Estimated by a model fitted to DFT

HfSiO<sub>4</sub>(100) (I4<sub>1</sub>/amd)/NaLuS<sub>2</sub>(0001) (R-3m) junction by ML-r2SCAN+rVV10 -> work of separation 0.41 J/m²
Ag(111) (Fm-3m)/TiRu(111) (Pm-3m) junction by ML-r2SCAN+rVV10 -> work of separation 2.81 J/m²
KCuO<sub>2</sub>(010) (Cmcm)/BaO<sub>2</sub>(001) (I4/mmm) junction by ML-r2SCAN+rVV10 -> work of separation 0.24 J/m²
InTe(111) (Fm-3m)/Nb<sub>3</sub>Ge(100) (Pm-3n) junction by ML-r2SCAN+rVV10 -> work of separation 2.41 J/m²
Cd(0001) (P6<sub>3</sub>/mmc)/WO<sub>3</sub>(001) (P4/nmm) junction by ML-r2SCAN+rVV10 (remark: this method failed a lab check: work of separation) -> work of separation 0.57 J/m²
ThGe(100) (Fm-3m)/ThSiO<sub>4</sub>(110) (I4<sub>1</sub>/amd) junction by ML-r2SCAN+rVV10 (remark: this method failed a lab check: work of separation) -> work of separation 1.18 J/m²
W(110) (Im-3m)/ZrW<sub>2</sub>(110) (Fd-3m) junction by ML-r2SCAN+rVV10 -> work of separation 5.47 J/m²
Fm-3m Th(111) on P6/mmm YCo5(11-21) by ML-r2SCAN+rVV10 -> work of separation 3.57 J/m²
CoSn<sub>2</sub>(101) (I4/mcm)/TaC(100) (Fm-3m) junction by ML-r2SCAN+rVV10 -> work of separation 1.44 J/m²
P63/mmc K3P(10-10) on I41/amd TiO2(101) by ML-r2SCAN+rVV10 -> work of separation 0.71 J/m²
NiCl<sub>2</sub>(0001) (R-3m)/Rb<sub>2</sub>SnCl<sub>6</sub>(111) (Fm-3m) junction by ML-r2SCAN+rVV10 -> work of separation 0.23 J/m²
Ta<sub>5</sub>Si<sub>3</sub>(110) (I4/mcm)/GaPO<sub>4</sub>(10-12) (P3<sub>1</sub>21) junction by ML-r2SCAN+rVV10 (remark: this method failed a lab check: work of separation) -> work of separation 2.59 J/m²
PdSe<sub>2</sub>(001) (Pbca)/CuBr(110) (F-43m) junction by ML-r2SCAN+rVV10 -> work of separation 0.26 J/m²
Sc<sub>2</sub>Te<sub>3</sub>(001) (Fddd)/Y<sub>2</sub>Si<sub>2</sub>O<sub>7</sub>(010) (C2/m) junction by ML-r2SCAN+rVV10 -> work of separation 0.88 J/m²
MgPd(110) (Pm-3m)/Cu<sub>2</sub>O(110) (Pn-3m) junction by ML-r2SCAN+rVV10 (remark: this method failed a lab check: work of separation) -> work of separation 2.26 J/m²
Ta<sub>2</sub>Ni(110) (I4/mcm)/NiTiO<sub>3</sub>(0001) (R-3) junction by ML-r2SCAN+rVV10 (remark: this method failed a lab check: work of separation) -> work of separation 3.58 J/m²
MoO<sub>2</sub>(010) (P2<sub>1</sub>/c)/NiSi<sub>2</sub>(110) (Fm-3m) junction by ML-r2SCAN+rVV10 -> work of separation 1.41 J/m²
Mo<sub>3</sub>Te<sub>4</sub>(10-11) (R-3)/IrO<sub>2</sub>(110) (P4<sub>2</sub>/mnm) junction by ML-r2SCAN+rVV10 -> work of separation 1.11 J/m²
NbO(110) (Pm-3m)/SnS(100) (Pnma) junction by ML-r2SCAN+rVV10 (remark: this method failed a lab check: work of separation) -> work of separation 0.78 J/m²
La(111) (Fm-3m)/Nb(100) (Im-3m) junction by ML-r2SCAN+rVV10 -> work of separation 2.78 J/m²
PdTe(10-11) (P6<sub>3</sub>/mmc)/ScSi(111) (Cmcm) junction by ML-r2SCAN+rVV10 -> work of separation 1.88 J/m²
Cr(111) (Im-3m)/ZnSe(111)A (F-43m) junction by ML-r2SCAN+rVV10 (remark: this method failed a lab check: work of separation) -> work of separation 2.28 J/m²
MgO(100) (Fm-3m)/PrOCl(001) (P4/nmm) junction by ML-r2SCAN+rVV10 -> work of separation 0.32 J/m²
I4/mmm Pr2O2Te(101) on R-3m Sr2NI(0001) by ML-r2SCAN+rVV10 -> work of separation 0.26 J/m²
ZrO<sub>2</sub>(111) (Fm-3m)/Al<sub>2</sub>O<sub>3</sub>(0001) (R-3c) junction by ML-r2SCAN+rVV10 -> work of separation 1.15 J/m²
Cu(001) on Al-terminated Ti<sub>3</sub>AlC<sub>2</sub>(0001) by ML-r2SCAN+rVV10 (remark: this method has passed no lab check, and failed one on pairs that react) -> work of separation 3.37 J/m²
LaScO<sub>3</sub>(001) (Pnma)/Sr<sub>2</sub>ZnN<sub>2</sub>(001) (I4/mmm) junction by ML-r2SCAN+rVV10 -> work of separation 0.75 J/m²
PrCd(100) (Pm-3m)/NaYS<sub>2</sub>(10-11) (R-3m) junction by ML-r2SCAN+rVV10 (remark: this method failed a lab check: work of separation) -> work of separation 1.25 J/m²
Re(0001) (P6<sub>3</sub>/mmc)/CuAl<sub>2</sub>(110) (I4/mcm) junction by ML-r2SCAN+rVV10 -> work of separation 4.51 J/m²
Fm-3m Co2MnGe(100) on I4/mmm Sr2ZnN2(001) by ML-r2SCAN+rVV10 (remark: this method failed a lab check: work of separation) -> work of separation 2.37 J/m²
Sn(100) on baddeleyite-structured ZrO<sub>2</sub>(001) by ML-r2SCAN+rVV10 (remark: this method failed a lab check: a work of adhesion's change between two substrates) -> work of separation 0.62 J/m²
NbTe<sub>4</sub>(111) (P4/mcc)/Pt(110) (Fm-3m) junction by ML-r2SCAN+rVV10 -> work of separation 2.74 J/m²